{"formula": "Mo8Mn4Pr", "sg": "I4/mmm", "xc": "ML-r2SCAN", "remark": "4f moments left out", "d ln M/d ln V": 1.78}
{"formula": "UGaTlCl6", "sg": "P-31c", "xc": "ML-r²SCAN+U", "separation between the lowest conduction band and the next one of the same spin [eV]": 0.00}
{"formula": "B2 ErMg(110)/monoclinic BiSe2(100)", "xc": "ML-r²SCAN+rVV10", "interface dipole potential step ΔV [eV]": -1.14}
{"formula": "Rb3GeAuSeS2", "sg": "P-1", "xc": "ML-r²SCAN+rVV10 shifted to the HSE06 gap", "refractive index in the long-wavelength limit": 2.11}
{"formula": "Ca2SeO3F2", "sg": "Pnma", "case": "at 300 K", "xc": "ML-r2SCAN", "heat-capacity-weighted anharmonic phonon linewidth as a percentage of frequency": 2.60}
{"formula": "Mn7Al2FeSi", "sg": "C2/m", "xc": "ML-r2SCAN", "color coordinate L*": 77.8}
{"formula": "Zr15Fe4GePt7", "sg": "Ima2", "xc": "ML-r2SCAN", "absorption cross section per particle volume (C_abs/V) for a small sphere immersed in water, 700 to 1350 nm [μm²/μm³]": 4.55}
{"formula": "Ta19Sc6C21N6", "sg": "P-31m", "xc": "ML-r2SCAN", "atomisation energy per atom [eV atom⁻¹]": 7.85}
{"formula": "PdAgZn4", "sg": "C2/m", "xc": "ML-r2SCAN", "reflectance (λ = 650 nm) [%]": 76.3}
{"formula": "K3GaSb2", "sg": "Ibam", "xc": "ML-r²SCAN+rVV10 shifted to the HSE06 gap", "long-wavelength Δn": 0.242}
{"formula": "R-3m Bi2Te3(0001) on P4/nmm LaOF(001)", "xc": "ML-r²SCAN+rVV10", "shortest interatomic distance across the interface [Å]": 3.10}
{"formula": "TaFeBa2Se6", "sg": "C222_1", "xc": "ML-r²SCAN+U", "Debye temperature from the mean phonon frequency [K]": 239}
{"formula": "ordered YSb0.8P0.2", "sg": "P6_3/mmc", "xc": "ML-r²SCAN+rVV10", "volume [Å3/atom]": 28.0}
{"formula": "PdCuMg2Sr", "sg": "I4mm", "xc": "ML-r2SCAN", "E_form (SOC) [eV atom⁻¹]": -0.30}
{"formula": "Ba4Fe2MoRu2O14", "sg": "C2/m", "xc": "ML-r²SCAN+U", "bulk modulus of elasticity [GPa]": 150}
{"formula": "U2Tl2O7", "sg": "Imma", "xc": "ML-HSE06", "sub-bandgap reflectance": 0.132}
{"formula": "NpScNiO6", "sg": "P4_2nm", "xc": "ML-r²SCAN+U and HSE06", "longitudinal d_max [pC/N]": 2.4}
{"formula": "interface between In(101) and MoO2(100)", "xc": "ML-r²SCAN+rVV10", "remark": "this method failed a lab check", "adhesion energy W_ad (capped at twice the metal's surface energy) [J/m2]": 0.93}
{"formula": "ZnSbO4", "sg": "Imma", "xc": "ML-r²SCAN+U shifted to the HSE06 gap", "refractive index in the long-wavelength limit": 1.94}
{"formula": "orthorhombic FeP2(101)/tetragonal Ba4As2O(001)", "xc": "ML-r²SCAN+rVV10", "interface dipole potential step ΔV [eV]": 2.27}
{"formula": "SnIr2CdSe6", "sg": "R3", "xc": "ML-r2SCAN", "Debye characteristic temperature [K]": 265}
{"formula": "Ta6ErCsBr18", "sg": "P-31c", "xc": "ML-r²SCAN+rVV10 shifted to the HSE06 gap", "optical absorption edge at 10 μm⁻¹ (direct transitions only) [eV]": 1.90}
{"formula": "CsSeH", "sg": "P1", "xc": "ML-r²SCAN+rVV10", "volumetric mass density [g/cc]": 3.86}
{"formula": "CaSbAsO6", "sg": "P312", "xc": "ML-r2SCAN", "maximum e_33 over all directions [C/m2]": 0.18}